Surrogate-model predictions

estimated r²SCAN+rVV10 predicts that P-3m1 Ta2C(0001) on P63mc ZnO(10-10) (remark: this method failed a lab check: work of separation) has a work of separation W_sep of 3.37 J m-2.

estimated r²SCAN+rVV10 gives AgCl(110) (Fm-3m) on a CaZrO3(100) (Pnma) substrate a work of separation W_sep of 1.24 J m-2.